Formula, Space group, System, Functional, Remark, Result
orthorhombic Ru2Ni(1 0 0) surface, Pnma, -, ML-r2SCAN meta-GGA, -, WF 4.77 eV
amorphous SiO2/HfO2 interface modified by an oxide layer of 75 at.% Cs and 25 at.% Pa on a cation basis, -, -, ML-r2SCAN meta-GGA, a learned potential made the glass; this method failed a lab check; the HfO2 is largely crystalline, ΔVt -1.584 V
tetragonal Ru5V4Sc, P4/mmm, -, ML-r2SCAN meta-GGA, -, shear modulus G 96 GPa
hexagonal La5Si3, P63/mcm, "lanthanum vacancy diffusion, path: the easiest", ML-r²SCAN+rVV10 on a learned potential's paths, -, E_m 0.71 eV
orthorhombic ReMn(4 1 0) surface, Pnma, -, ML-r2SCAN meta-GGA, -, WF 4.60 eV
cubic C (100) on orthorhombic Rh2O3 (100), -, -, ML-r²SCAN+rVV10 with HSE06 band edges, -, valence-band edge of C above that of Rh2O3 0.46 eV
cubic Zn (zinc), Im-3m, V in dilute solid solution, ML-r2SCAN meta-GGA, -, heat of solution ΔH_sol from the pure element 0.23 eV
hexagonal CuCaSi(0001) surface, P63/mmc, -, ML-r²SCAN+rVV10, -, WF 1.91 eV
monoclinic AgBSe2(0 1 0) surface, C2/c, -, ML-r²SCAN+rVV10, -, surface energy σ 0.26 J/m^2
orthorhombic InCo2Tb2, Cmmm, -, ML-r2SCAN meta-GGA, -, plasma energy ħω_p 3.14 eV
PbYCuS3, Pnma, N on S's site, "an ML model of the study of a defect (r²SCAN+rVV10, against HSE06's band edges)", further charges may be stable, defect formation energy at mid-gap under the most favorable growth conditions 2.07 eV
rhombohedral GaZnPS, R3m, -, "ML-r²SCAN+rVV10, quasi-harmonic to first order", -, mean linear thermal expansion coefficient at 300 K from r2SCAN 6.2 ×10⁻⁶ K⁻¹
LaSc0.25In0.75O3/CaHf0.75Sn0.25O3 on KTa0.75Nb0.25O3(001), -, -, an ML model of a dielectric-dependent hybrid+SOC, this method failed a lab check, valence-band edge of LaSc0.25In0.75O3 above that of CaHf0.75Sn0.25O3 0.76 eV
tetragonal Ni3Co2P3, I-4m2, -, ML-r2SCAN meta-GGA, -, predicted electronic band gap 0.00 eV
amorphous Si65Ti19Sr16 oxide, -, -, ML-HSE06 hybrid DFT, a learned potential made the glass, predicted E_g including tail states 4.63 eV
tetragonal AgInS2 (101) on KAlSe2 (101) (I-42d), -, -, ML-r²SCAN+rVV10 with HSE06 band edges, -, valence-band edge of AgInS2 above that of KAlSe2 0.35 eV